A Zr dopant on a La site in La₃CuGeS₇ in P6₃, hexagonal (in the growth that favours it most) was studied in ML-r2SCAN with HSE06 band edges (remark: further charges may be stable), where its formation energy with Fermi level in mid gap equals 0.99 eV. A Bi monovacancy in SrBiBS₄ in C2/m, monoclinic (in the growth that favours it most) was studied in ML-r2SCAN+rVV10 with HSE06 band edges (remark: further charges may be stable), where its formation energy with Fermi level in mid gap equals 1.03 eV. Within ML-r2SCAN with HSE06 band edges, a native O interstitial in Mg₃P₂O₈ in R3̄m, rhombohedral (in the growth that favours it most) (remark: further charges may be stable) is found to have a formation energy with Fermi level in mid gap of 3.60 eV. Interstitial H in Cu2Si2As2SeS in Pm was studied in an ML model of the study of a defect (r2SCAN, against HSE06's band edges) (remark: further charges may be stable), where its defect's formation energy in mid-gap, under the growth that favours it equals 1.58 eV. Within ML-r2SCAN+rVV10 with HSE06 band edges, an O dopant on a F site in Sr₂SbF in P2₁/c, monoclinic (in the growth that favours it most) (remark: further charges may be stable) is found to have a formation energy with Fermi level in mid gap of 0.18 eV. Within ML-r2SCAN with HSE06 band edges, Cl on S's site in ZnS in P63mc (in the growth that favours it most) (remark: further charges may be stable) is found to have a formation energy with Fermi level in mid gap of 0.22 eV. Within ML-r2SCAN+rVV10 with HSE06 band edges, Te vacancy in Tl2SnTe4 in C2/m (in the growth that favours it most) (remark: further charges may be stable) is found to have a formation energy with Fermi level in mid gap of 0.89 eV. Ni on As's site in Hg2Ge2AsP3 in C2 (in the growth that favours it most) was studied in ML-r2SCAN with HSE06 band edges (remark: further charges may be stable), where its formation energy with Fermi level in mid gap equals 1.86 eV. Within ML-r2SCAN with HSE06 band edges, a Cd dopant on an Al site in AgAl₃As₂Se₂ in P4̄m2, tetragonal (in the growth that favours it most) (remark: further charges may be stable) is found to have a formation energy with Fermi level in mid gap of 0.46 eV. Within ML-r2SCAN with HSE06 band edges, an O monovacancy in Sr₂Bi₂O₅ in P2₁/c, monoclinic (in the growth that favours it most) (remark: further charges may be stable) is found to have a formation energy with Fermi level in mid gap of 0.35 eV. Interstitial Y in BaY2ZnS5 in I4/mcm (in the growth that favours it most) was studied in ML-r2SCAN with HSE06 band edges (remark: further charges may be stable), where its formation energy with Fermi level in mid gap equals 2.73 eV. Within ML-r2SCAN+rVV10 with HSE06 band edges, a N monovacancy in C₉H₁₃NO₂S in P2₁, monoclinic (in the growth that favours it most) (remark: further charges may be stable) is found to have a formation energy with Fermi level in mid gap of 1.40 eV. An Al dopant on a Re site in BaRe₂O₈ in P3̄m1, trigonal (in the growth that favours it most) was studied in ML-r2SCAN with HSE06 band edges (remark: further charges may be stable), where its formation energy with Fermi level in mid gap equals 4.48 eV. A Te dopant on an O site in HfO₂ in P3̄m1, trigonal was studied in an ML model of the study of a defect (r2SCAN+rVV10, against HSE06's band edges) (remark: further charges may be stable), where its defect's formation energy in mid-gap, under the growth that favours it equals 2.58 eV. Within ML-r2SCAN+rVV10 with HSE06 band edges, a Hg dopant on a Tl site in Tl(HSO₃)(SO₃) in Cc, monoclinic (in the growth that favours it most) (remark: further charges may be stable) is found to have a formation energy with Fermi level in mid gap of 1.18 eV. Within ML-r2SCAN with HSE06 band edges, H at an interstitial site in Ho₂ZnMnO₆ in P2₁/c, monoclinic (in the growth that favours it most) (remark: further charges may be stable) is found to have a formation energy with Fermi level in mid gap of 0.66 eV.